Properties predicted by machine learning for real and hypothetical materials (not calculations):

Formula, Space group, Theory, Remark, Result
Ag6CaBr8, Fm-3m, ML-r2SCAN with spin–orbit coupling, -, spin-splitting strength α in the conduction band 0.000 eV Å
orthorhombic ScAlN2 (010) [wurtzite (10-10)] with a cubic KMgF3 (100) overlayer, -, ML-r2SCAN+rVV10 with HSE06 band edges, -, electron barrier from ScAlN2 into KMgF3 0.7 eV
TiW4, C2/m, ML-r²SCAN, -, elastic stiffness C13 195 GPa
Pm-3m HoMg(110) on R-3m Bi2GeTe4(0001), -, ML-r2SCAN+rVV10 with HSE06 band edges, this method failed a lab check; 4f levels left out, Schottky barrier Φp 0.7 eV